Learned estimates of DFT results for real and hypothetical materials:

ML-r2SCAN meta-GGA predicts that Cs2TiF6 [Fm-3m] has a predicted band-gap energy of 5.7 eV.